| Formula | Space group | System | Functional | Result |
|---|---|---|---|---|
| KLaMn2O6 | Fm-3m | at 300 K | ML-r2SCAN+U | κ_L (isotopically pure) 8.3 W m⁻¹ K⁻¹ |
| CsHgGaTe3 | C2/c | temperature: 300 | ML-r2SCAN meta-GGA | r2SCAN-BTE orientationally averaged lattice thermal conductivity at 300 K in the isotopically pure limit 0.321 W m⁻¹ K⁻¹ |
| Mg3MnPo4 | P-4m2 | calculated at 300 K | ML-r2SCAN+rVV10 | κ_L (isotopically pure) 5.2 W m⁻¹ K⁻¹ |
| SrN2O6 | P-31m | calculated at 300 K | ML-r2SCAN meta-GGA | κ_L (isotopically pure) 2.47 W m⁻¹ K⁻¹ |
| Ba3MgGe2O9 | P63/mmc | at 300 K | ML-r2SCAN meta-GGA | κ_L (isotopically pure) 2.85 W m⁻¹ K⁻¹ |
| Ni2MnF6 | P42/mnm | calculated at 300 K | ML-r2SCAN+U | κ_L (isotopically pure) 9.7 W m⁻¹ K⁻¹ |
| CaCu3Al2Sb2O12 | Pn-3 | at 300 K | ML-r2SCAN meta-GGA | κ_L (isotopically pure) 10.9 W m⁻¹ K⁻¹ |
| MnBr2·2H2O | C2/m | at 300 K | ML-r2SCAN+U | κ_L (isotopically pure) 1.46 W m⁻¹ K⁻¹ |
| Cu3GaGd2O6 | P-1 | temperature: 300 | ML-r2SCAN meta-GGA | r2SCAN-BTE orientationally averaged lattice thermal conductivity at 300 K in the isotopically pure limit 5.9 W m⁻¹ K⁻¹ |
| Cu3TaTe3O | R3m | calculated at 300 K | ML-r2SCAN+rVV10 | κ_L (isotopically pure) 4.7 W m⁻¹ K⁻¹ |
| Ra8Sn4Se7SO8 | I4/mmm | calculated at 300 K | ML-r2SCAN meta-GGA | κ_L (isotopically pure) 1.69 W m⁻¹ K⁻¹ |
| Ba7Zr(BO3)6 | R-3 | calculated at 300 K | ML-r2SCAN meta-GGA | κ_L (isotopically pure) 1.02 W m⁻¹ K⁻¹ |
| Y3CuO5 | C2/m | temperature: 300 | ML-r2SCAN meta-GGA | r2SCAN-BTE orientationally averaged lattice thermal conductivity at 300 K in the isotopically pure limit 5.6 W m⁻¹ K⁻¹ |
| CaTb3Y8O7F21 | Cmc21 | calculated at 300 K | ML-r2SCAN meta-GGA | κ_L (isotopically pure) 2.02 W m⁻¹ K⁻¹ |
| AgGeSbO5 | C2/c | at 300 K | ML-r2SCAN meta-GGA | κ_L (isotopically pure) 2.67 W m⁻¹ K⁻¹ |
| NiAl2Se4 | R-3m | - | ML-r2SCAN+rVV10 | r2SCAN-BTE orientationally averaged lattice thermal conductivity at 300 K in the isotopically pure limit 13.0 W m⁻¹ K⁻¹ |
| MnCo2Ge3S4 | R-3 | calculated at 300 K | ML-r2SCAN+rVV10 | κ_L (isotopically pure) 7.1 W m⁻¹ K⁻¹ |
| bismuth arsenate | Pnna | - | ML-r2SCAN meta-GGA | r2SCAN-BTE orientationally averaged lattice thermal conductivity at 300 K in the isotopically pure limit 2.49 W m⁻¹ K⁻¹ |
| K3ZnSnAsP4 | I212121 | at 300 K | ML-r2SCAN meta-GGA | κ_L (isotopically pure) 1.01 W m⁻¹ K⁻¹ |
| ErMoO4Cl | C2/m | calculated at 300 K | ML-r2SCAN meta-GGA | κ_L (isotopically pure) 1.94 W m⁻¹ K⁻¹ |
| Y6V3CrGa2O20 | C2/m | calculated at 300 K | ML-r2SCAN+U | κ_L (isotopically pure) 5.2 W m⁻¹ K⁻¹ |
| SnLaAsTe | R3m | calculated at 300 K | ML-r2SCAN+rVV10 | κ_L (isotopically pure) 2.19 W m⁻¹ K⁻¹ |
| Na3ScH12Ir2 | P1 | calculated at 300 K | ML-r2SCAN meta-GGA | κ_L (isotopically pure) 1.98 W m⁻¹ K⁻¹ |
| Ag2ZnGa2S5 | C2221 | temperature: 300 | ML-r2SCAN meta-GGA | r2SCAN-BTE orientationally averaged lattice thermal conductivity at 300 K in the isotopically pure limit 1.30 W m⁻¹ K⁻¹ |
| Sr2SnCN4 | I-42m | at 300 K | ML-r2SCAN meta-GGA | κ_L (isotopically pure) 2.82 W m⁻¹ K⁻¹ |
| ZnB3WSe7 | P21 | at 300 K | ML-r2SCAN meta-GGA | κ_L (isotopically pure) 7.1 W m⁻¹ K⁻¹ |
| Ac2Ta2MoCl2O10 | C222 | calculated at 300 K | ML-r2SCAN meta-GGA | κ_L (isotopically pure) 2.54 W m⁻¹ K⁻¹ |
| Na3CuAs3Pt2S6 | P21/c | temperature: 300 | ML-r2SCAN+rVV10 | r2SCAN-BTE orientationally averaged lattice thermal conductivity at 300 K in the isotopically pure limit 0.74 W m⁻¹ K⁻¹ |
| Sr2IrTaO6 | I4/m | temperature: 300 | ML-r2SCAN meta-GGA | r2SCAN-BTE orientationally averaged lattice thermal conductivity at 300 K in the isotopically pure limit 4.6 W m⁻¹ K⁻¹ |
| ordered Hg0.5Zn0.5Se0.5S0.5 | R3m | - | ML-r2SCAN+rVV10 | r2SCAN-BTE orientationally averaged lattice thermal conductivity at 300 K in the isotopically pure limit 1.58 W m⁻¹ K⁻¹ |
| barium magnesium carbonate | R-3 | calculated at 300 K | ML-r2SCAN meta-GGA | κ_L (isotopically pure) 1.71 W m⁻¹ K⁻¹ |
| ICuZn2Au2Si2Te8 | P-4 | temperature: 300 | ML-r2SCAN meta-GGA | r2SCAN-BTE orientationally averaged lattice thermal conductivity at 300 K in the isotopically pure limit 0.47 W m⁻¹ K⁻¹ |